Ir3RuLa2P4 (P-4m2) / ML-HSE / estimated band gap 0.00 eV
Ge/Si0.875Ge0.0625Sn0.0625 on GaAs(001) / ML-HSE06 + spin-orbit coupling (remark: this method failed a lab check) / hole barrier from the first layer into the second 0.49 eV